Estimated by a model fitted to DFT

According to surrogate r2SCAN+rVV10, a palladium (001) coating on molybdenum trioxide (100) (remark: this method failed a lab check: a work of adhesion's change between two substrates) has a work of separation of 1 J/m2.